Task: estimate the ML-r²SCAN on a learned potential's paths result for O diffusion via vacancies in Ca3Ge5O14Zn (No. 150) (ion charge: -2, path: the easiest).
Answer: migration barrier 0.5 eV

Q: What does ML-HSE06 on a learned potential's paths give for Zn migration by the vacancy mechanism in ZnHf2O5 (P-1) (charge: 2, path: the easiest)?
A: The migration barrier is 1.5 eV.

Q: What does ML-r²SCAN on a learned potential's paths give for Sb migration by the vacancy mechanism in NaZnSb (P63/mmc) (path: the easiest)?
A: The migration barrier is 1.1 eV.

Task: estimate the ML-r²SCAN on a learned potential's paths result for O diffusion via vacancies in BeCsO4P (No. 62) (ion charge: -2, path: the easiest).
Answer: migration barrier 0.6 eV

Task: estimate the ML-r²SCAN+rVV10 on a learned potential's paths result for Eu diffusion via vacancies in Ca2EuSb2 (No. 194) (path: the easiest).
Answer: migration barrier 1.5 eV

Q: What does ML-r²SCAN on a learned potential's paths give for O migration by the interstitial mechanism in PbGeO4 (I-4) (charge: -2, path: the easiest)?
A: The migration barrier is 1.0 eV.

Task: estimate the ML-r²SCAN on a learned potential's paths result for Sb migration by the interstitial mechanism in Zr2PbSb (P63/mmc) (path: the easiest).
Answer: migration barrier 0.8 eV

Q: What does ML-r²SCAN on a learned potential's paths give for Si diffusion via vacancies in Mg17Si12 (No. 217) (path: the easiest)?
A: The migration barrier is 0.8 eV.

Q: What does ML-r²SCAN on a learned potential's paths give for In migration by the interstitial mechanism in GaInP2 (P-4m2) (charge: 3, path: the easiest)?
A: The migration barrier is 0.8 eV.

Task: estimate the ML-r²SCAN on a learned potential's paths result for O migration by the vacancy mechanism in Rb5ScO4 (Pmmn) (charge: -2, path: the easiest).
Answer: migration barrier 0.8 eV

Q: What does ML-r²SCAN on a learned potential's paths give for Th diffusion via vacancies in GeO4Th (No. 88) (ion charge: 2, path: the easiest)?
A: The migration barrier is 3.2 eV.

Task: estimate the ML-HSE06 on a learned potential's paths result for S_i migration in HgMgS2 (No. 26) (path: the easiest).
Answer: migration barrier 0.6 eV

Q: What does ML-r²SCAN on a learned potential's paths give for Ga migration by the vacancy mechanism in W7Ga6 (R-3m) (path: the easiest)?
A: The migration barrier is 0.8 eV.

Task: estimate the ML-r²SCAN+rVV10 on a learned potential's paths result for S diffusion via vacancies in NbS2 (No. 194) (ion charge: -2, path: the easiest).
Answer: migration barrier 1.0 eV

Task: estimate the ML-r²SCAN+rVV10 on a learned potential's paths result for H_i migration in C11H18N2O3S2 (No. 2) (ion charge: 2, path: the easiest).
Answer: migration barrier 0.5 eV

Task: estimate the ML-r²SCAN+rVV10 on a learned potential's paths result for S migration by the interstitial mechanism in Ho4Te3S4 (C2/m) (path: the easiest).
Answer: migration barrier 0.6 eV

Q: What does ML-r²SCAN on a learned potential's paths give for Sb_i migration in GdSb (No. 186) (ion charge: 2, path: the easiest)?
A: The migration barrier is 0.5 eV.

Q: What does ML-HSE06 on a learned potential's paths give for B diffusion via vacancies in Al3BC3 (No. 165) (ion charge: 2, path: the easiest)?
A: The migration barrier is 1.7 eV.

Task: estimate the ML-r²SCAN on a learned potential's paths result for S diffusion via vacancies in SSe2SiZr4 (No. 10) (path: the easiest).
Answer: migration barrier 2.7 eV

Q: What does ML-HSE06 on a learned potential's paths give for Cu diffusion via vacancies in CuO6V2 (No. 2) (ion charge: 2, path: the easiest)?
A: The migration barrier is 0.9 eV.

Q: What does ML-r²SCAN on a learned potential's paths give for Ba diffusion via vacancies in BaGa2Rh (No. 63) (path: the easiest)?
A: The migration barrier is 0.7 eV.

Q: What does ML-r²SCAN on a learned potential's paths give for O diffusion via vacancies in O2Pb3 (No. 127) (path: the easiest)?
A: The migration barrier is 0.6 eV.

Task: estimate the ML-HSE06 on a learned potential's paths result for O diffusion via vacancies in Ca2CuO3 (No. 71) (ion charge: -2, path: the easiest).
Answer: migration barrier 1.1 eV

Q: What does ML-r²SCAN on a learned potential's paths give for Ag migration by the vacancy mechanism in AgSe2 (Pa-3) (path: the easiest)?
A: The migration barrier is 0.7 eV.